Estimates, from a fitted model

For each compound: ML-estimated highest Γ-point phonon frequency [cm⁻¹]; ML-estimated Debye characteristic temperature [K]
Tm1.6La0.4InPd2: 190 206
V3NiS6: 407 371
NaBi8: 116 104
La2Ho3Cu3Ge13: 251 302
Cs2LiTlCl6: 307 159
RbNb(SiO3)3: 1156 479
Ba2Ni(ClO)2: 519 257
RbAuLi1.4C0.6N2 (R-3): 1619 202